{"formula": "GeSiTe2", "sg": "R3m", "xc": "ML-HSE06 hybrid DFT", "predicted bandgap energy [eV]": 0.16}
{"formula": "Tm2(Pt2O4)3·6H2O", "sg": "P-1", "case": "(112) surface, from the bulk band edges", "xc": "ML-HSE06 hybrid DFT", "remark": "4f levels left out", "valence band maximum below the vacuum level [eV]": 6.04}
{"formula": "CaCuAl", "sg": "Imma", "xc": "ML-r2SCAN meta-GGA", "plasma frequency ωp [eV]": 5.03}
{"formula": "Sr2NiN2", "sg": "I4/mmm", "xc": "ML-r2SCAN meta-GGA", "remark": "without LO-TO splitting", "ω_max(Γ) [cm^-1]": 761}